Zr₃CSe₃ (space group P2₁/m) was studied in ML-r2SCAN, where its resistivity ρ at 300 K equals 75 μΩ-cm.
LaAg4Ga8 (space group I4/mmm) was studied in ML-r2SCAN, where its plasma frequency ωp equals 5.02 eV.
a crystalline TaTc/a-Al₂O₃ gate stack was studied in ML-r2SCAN (remark: a learned potential made the glass), where its unrelaxed interfacial separation energy per unit area equals 2.78 J/m^2.
Within ML-r2SCAN+rVV10 on a learned potential's paths, Cl vacancy migration in ZnGa₂Cl₄ (space group P2₁/c) (ion charge: -1, path: the easiest) is found to have a migration energy of 0.41 eV.
Within ML-r2SCAN, a (001)-oriented surface of Ca₂ZrNi₈Sn₄ (space group Cm) is found to have a specific surface energy of 0.96 J/m^2.
Within ML-r2SCAN with HSE06 band edges, substitutional Er on the Zn site in ZnBeSe₂ (space group I4̄2d) (remark: further charges may be stable; 4f levels left out) is found to have an ε(+1/0) − Ev of 2.98 eV.
Within ML-DD-RSH-CAM with spin-orbit coupling, Cs₂HBO₂ (space group Cmc2₁) is found to have an estimated energy gap of 7.40 eV.
Within ML-r2SCAN on a learned potential's paths, Cu vacancy migration in CdCu₃ (space group Pm3̄m) (path: the easiest) is found to have a migration energy of 0.61 eV.
Within ML-r2SCAN, a dilute Ge solute in Ag is found to have an impurity solution energy relative to its pure element of 0.46 eV.
Mn₃Ru₃B₂Ge (space group P4₂/mcm) was studied in ML-PBEsol, where its bulk elastic modulus equals 240 GPa.
Within ML-r2SCAN, Co₄Rh₄Si (space group I4/mmm) is found to have a formation enthalpy of -0.14 eV per atom.
Within ML-r2SCAN+rVV10 with HSE06 band edges, Pt(111) bonded to TiO₂(001) (brookite type) is found to have an n-SBH of 1.17 eV.